ML-r²SCAN predicts that the La–Zr antisite pair in LaScZr₂S₆ (C2/m, no. 12) (charge: 0) has a formation energy of a close antisite pair of 1.72 eV.
ML-r²SCAN gives the Ti–Mn antisite pair in Ti₄MnGe₂Mo₁₂ (R3m, no. 160) (charge: 0) a formation energy of a close antisite pair of -0.25 eV.
ML-r2SCAN+rVV10 predicts that the Sc–Ga antisite pair in ScCd₈Ga₇P₈S₈ (P1, no. 1) (charge: 0) has a formation energy of a close antisite pair of 1.27 eV.
ML-r2SCAN+rVV10 predicts that Cd and Zn on each other's sites in ZnCd3Te4 (P-43m) (charge: 0) has a formation energy of a close antisite pair of -0.05 eV.
ML-r²SCAN predicts that Sn and Li on each other's sites in Li4Ag4Sn (I4/mmm) (charge: 0) has a formation energy of a close antisite pair of 1.01 eV.
ML-r²SCAN gives the Ta–In antisite pair in InTaO₃ (C2/m, no. 12) (charge: 0) a formation energy of a close antisite pair of 4.23 eV.
ML-r2SCAN+rVV10 predicts that the S–O antisite pair in Al₄Mo₃S₉O₃ (P1, no. 1) (charge: 0) has a formation energy of a close antisite pair of 1.26 eV.
ML-r²SCAN gives the Ni–La antisite pair in LTO La₂NiO₄ (charge: 0) a formation energy of a close antisite pair of 4.12 eV.